Estimates, from a fitted model

Each compound, then its ML-estimated band gap [eV]
LiBAs2O7 is 5.53
Cd0.93Sm0.07S is 2.42
AlSbCl6 is 3.92
GdLiSiO4 is 7.04
tetragonal MgP2Co2O8 (I4_1cd, no. 110) is 4.03
Ba0.4836Ca0.4464O is 4.95
Ce0.88Nd0.12O1.9 is 3.18
Ba3Sr10Ir3Br6O16 is 1.20
Ca0.6Ni0.4F2 is 6.15
Mn2CdSe3 is 2.70
ReSeTe is 0.80
orthorhombic ZnLaKSe3 (Cmcm, no. 63) is 2.72
NiP0.5As0.5S3 is 1.55
Be0.55Zn0.45S is 4.34
Ga0.9Hg0.1Sb0.95Te0.05 is 0.59
Gd0.98La0.02NbO4 is 4.94